Machine-learning estimates, not calculations

{"formula": "4H-SiC", "sg": "P63mc, no. 186", "case": "vacancy-mediated O diffusion on the Si sublattice, singly negative", "xc": "surrogate r2SCAN meta-GGA", "migration barrier [eV]": 5.13}
{"formula": "monoclinic ZrO2", "sg": "P21/c, no. 14", "case": "vacancy-mediated Te diffusion on the O sublattice, net charge 0", "xc": "estimated r2SCAN meta-GGA", "migration barrier [eV]": 2.98}
{"formula": "ordered crystalline InGaZnO4", "sg": "P2/m, no. 10", "case": "interstitial Nb (Nb_i) diffusion, doubly positive", "xc": "ML-predicted r2SCAN meta-GGA", "migration barrier [eV]": 1.17}
{"formula": "zinc-blende InP", "sg": "F-43m, no. 216", "case": "interstitial Al (Al_i) diffusion, singly positive", "xc": "surrogate HSE06 hybrid DFT", "migration barrier [eV]": 1.26}
{"formula": "wurtzite BeO", "sg": "P63mc, no. 186", "case": "vacancy-mediated Te diffusion on the O sublattice, net charge 0", "xc": "ML-estimated HSE06 hybrid DFT", "migration barrier [eV]": 5.63}
{"formula": "bixbyite Sc2O3", "sg": "Ia-3, no. 206", "case": "interstitial Ge (Ge_i) diffusion, doubly positive", "xc": "surrogate r2SCAN meta-GGA", "migration barrier [eV]": 1.54}
{"formula": "bcc Nb", "sg": "Im-3m, no. 229", "case": "vacancy-mediated Zn diffusion on the Nb sublattice", "xc": "estimated r2SCAN meta-GGA", "migration barrier [eV]": 1}
{"formula": "zinc-blende GaSb", "sg": "F-43m, no. 216", "case": "interstitial Nb (Nb_i) diffusion, doubly positive", "xc": "estimated r2SCAN meta-GGA", "migration barrier [eV]": 1.47}
{"formula": "MgO", "sg": "Fm-3m", "case": "Mn migration by the interstitial mechanism, rock-salt, charge +3", "xc": "ML-predicted HSE06 hybrid DFT", "migration barrier [eV]": 1.01}
{"formula": "GaAs", "sg": "F-43m", "case": "Cd migration by the interstitial mechanism, zinc-blende, charge +2", "xc": "surrogate r2SCAN meta-GGA", "migration barrier [eV]": 0.56}
{"formula": "corundum Al2O3", "sg": "R-3c, no. 167", "case": "vacancy-mediated Ta diffusion on the Al sublattice, singly negative", "xc": "ML-estimated HSE06 hybrid DFT", "migration barrier [eV]": 2.75}
{"formula": "zinc-blende ZnS", "sg": "F-43m, no. 216", "case": "interstitial Si (Si_i) diffusion, doubly negative", "xc": "ML-r2SCAN meta-GGA", "migration barrier [eV]": 1.04}
{"formula": "rhombohedral LiTaO3", "sg": "R3c, no. 161", "case": "interstitial Br (Br_i) diffusion, triply positive", "xc": "ML-r2SCAN meta-GGA", "migration barrier [eV]": 1.92}
{"formula": "zircon-type ZrSiO4", "sg": "I41/amd, no. 141", "case": "interstitial Re (Re_i) diffusion, triply positive", "xc": "ML-estimated HSE06 hybrid DFT", "migration barrier [eV]": 1.25}
{"formula": "orthorhombic YF3", "sg": "Pnma, no. 62", "case": "interstitial Zr (Zr_i) diffusion, net charge +4", "xc": "ML-predicted HSE06 hybrid DFT", "migration barrier [eV]": 2.39}
{"formula": "polar orthorhombic HfO2", "sg": "Pca21, no. 29", "case": "vacancy-mediated As diffusion on the O sublattice, singly positive", "xc": "ML-r2SCAN meta-GGA", "migration barrier [eV]": 2.04}